In place of calculations or measurements, all entries below give a machine-learned model's estimate of what the named method would yield. Some random noise has been added.

The short answer is that the ML-estimated HSE06 total neutral-cluster binding energy for a cluster of two P and one Be substituted next to a vacancy in silicon is 4.8 eV.
Next is interstitial Fe held at a single Sn4V defect in germanium (remark: all defects neutral), where ML-estimated HSE06 puts the interstitial-to-cluster binding energy at 2.1 eV.
ML-estimated HSE06 | the Mg3SeV complex in germanium (remark: all defects neutral) | overall binding energy | 5.4 eV
ML-estimated HSE06 | the defect in germanium made by adding one Zn atom in an interstitial position to the vacancy-dopant cluster ZnV | capture energy (drop in energy on adding one neutral interstitial to the neutral cluster) | 4.01 eV
We report the ML-estimated HSE06 incremental interstitial binding energy for a dopant-vacancy complex of composition Bi4V in Ge (Fd-3m) after capturing a single Ta interstitial (remark: all defects neutral) as about 0.8 eV.
This section concerns a defect pair in SiGe with one Cu atom in place of a host Si atom next to interstitial Pt, whose neutral-pair binding energy in ML-estimated HSE06 is about 1.6 eV.
Our ML-estimated HSE06 estimate of the neutral complex binding energy for the nearest-neighbour configuration of interstitial Nb and the Al_Ge substitutional defect in Ge is 1.6 eV.
In this work, the cluster binding energy (isolated neutral vacancy and dopants minus the neutral cluster) for the Sb3InV cluster in germanium at the ML-estimated HSE06 level is 5.6 eV.
As for a single F interstitial attached to a cluster of two In substituted next to a vacancy in silicon, the capture energy (drop in energy on adding one neutral interstitial to the neutral cluster) with ML-estimated HSE06 comes out at about 2.3 eV.
The table lists the ML-estimated HSE06 interstitial trapping energy for the Sn2V cluster in silicon after capturing Mn at an interstitial site (remark: all defects neutral) as about 2.25 eV.
The ML-estimated HSE06 binding energy (cost of moving the two defects far apart, all species neutral) for a defect pair in silicon with the Cu_i defect next to the La_Si substitutional defect is about 2.16 eV.
The ML-estimated HSE06 result for the stepwise interstitial binding energy of interstitial W trapped by a vacancy whose nearest neighbours include one B in silicon (remark: all defects neutral) is about 4.0 eV.
For reference, the ML-estimated HSE06 defect-pair binding energy (all species neutral, positive for attraction) for interstitial Ru in the first coordination shell of Cd on the Si sublattice in SiGe is 2.0 eV.
For the complex formed when the Zn interstitial joins a complex of one vacancy and four S on adjoining lattice sites in silicon, the sequential binding energy (energy with which the preformed neutral cluster holds one further neutral interstitial) at the ML-estimated HSE06 level of theory is about 1.23 eV.
Within the ML-estimated HSE06 approximation, the pairwise binding energy for Cr substituting for Si and substitutional Cu on the Si site in adjacent positions in the SiGe (F-43m) lattice (remark: all defects neutral) takes the value 0.9 eV.
[ML-estimated HSE06] The pair binding energy for the Li_Si substitutional defect with the Ag_Si substitutional defect as its nearest neighbour in Si (Fd-3m) (remark: all defects neutral) is 2.09 eV.
